Rough figures, taken from calculations and perturbed at random

| crystal | case | theory | remark | association energy for P_Si(0) + Si_N(-1) → P_Si–Si_N(-1) [eV] |
|---|---|---|---|---|
| β-Si3N4 | nearest-neighbour pair of the P_Si substitutional defect and a single Si atom replacing N | approximate HSE06 | P_Si–Si_N(-1) can rearrange into a lower defect; P_Si–Si_N can rearrange into a lower defect | 4.66 |